Machine-learning estimates, not calculations

crystal & case & functional & binding energy (positive if they attract) (between neutral defects) [eV] \\
\hline
α-GaN & substitutional magnesium impurity at the gallium site next to the sodium interstitial & ML-estimated hybrid DFT (HSE06) & 3.68 \\